Properties predicted by machine learning for materials that may not exist (not first-principles results).

Task: estimate the ML-DFT (r2SCAN) result for CrIn2Tc4Ni2Ir3 (Pnma).
Answer: estimated energy gap 0.0 eV

Q: What does ML-DFT (r2SCAN) give for PdMo3 (Cmcm)?
A: The formation energy per atom is 0.1 eV per atom.

Task: estimate the ML-DFT (r2SCAN) result for Ba2Sr2As2O (I4/mmm).
Answer: formation energy per atom -1.9 eV per atom

Q: What does ML-DFT (r2SCAN) give for the TiCu–α-Ga2O3(11-20) interface?
A: The interface energy per unit area is -4.3 J m⁻².

Task: estimate the ML-DFT (r2SCAN) result for the (102) surface of Bi3NbO7 (P-1) (from the bulk band edges).
Answer: ionization energy 5.2 eV

Q: What does ML-r²SCAN+rVV10 with HSE06 band edges give for tetragonal Ba2TiSi2O8(100)/orthorhombic Ta3N5(001)?
A: The hole barrier from Ba2TiSi2O8 into Ta3N5 is -2.9 eV.

Q: What does ML-DFT (r2SCAN) give for BaRhSn2Ge (Pm)?
A: The plasma frequency is 3.8 eV.

Task: estimate the ML-HSE06 on a learned potential's paths result for H interstitial migration in C18H18N4O6 (P1) (ion charge: 2, path: the easiest).
Answer: activation energy for migration 0.6 eV

Task: estimate the ML-DFT (r2SCAN) result for Mn2RhSi (Pmmm).
Answer: estimated energy gap 0.0 eV

Q: What does ML-r²SCAN+rVV10 give for Mg5TeSe4 (I4/m) (at a temperature of 300 K)?
A: The phonon thermal conductivity of the isotopically pure crystal is 4 W/mK.

Q: What does ML-DFT (r2SCAN) give for LiRa3NbO6 (R-3c)?
A: The hole mass is 4 mₑ.

Q: What does ML-DFT (r2SCAN) give for Cs2TcI5Cl (I4mm)?
A: The optical dielectric constant calculated with r2SCAN is 4.5.